Estimates, from a fitted model

compound | ML-estimated compression modulus [GPa]
Sb2TeI | 31.8
Sr0.9955Pr0.003Ti0.05Zr0.95O3 | 153
LiHo5Hf4O16 | 162
RbC3 | 23.9
Sm2Ru | 59
Au0.22Pd0.78Te2 | 63
Ca(LiO)2 | 88
KCr4InO8 | 165
YbZn1.37Pd0.63Bi2 (P-3m1) | 55
S0.8Te0.2 | 13.3
GaW3Se8 | 58
Nd2(MoO4)3 | 63
Ba2MnO2Cu2P2 | 75
TiBe2Fe3S3O16 | 69
NbB0.0964C0.8676 (Fm-3m) | 281
Eu2Ti2S2O5 (I4/mmm) | 135
NdCuPO | 116
MnPd6O8 | 184
Zn2Pt3O8 | 161
Y2K9Cr6Te6Se12 | 35.6
Eu2TeSe2 | 49.7
CdAsSe3 | 34.7
Fe3O (P-6m2) | 145
Nb6AlGeC4 | 207
NiGeTe3 (R-3) | 37.6
LaMn0.54Ga0.46O3 | 161
NiTe3Sn (R-3) | 35.9
MnB2O4 | 193
K2SBr6 | 16.4
CaClBr (P4/nmm) | 22.5
CrCoPd | 171
V3GaCo2 (P63/mmc) | 183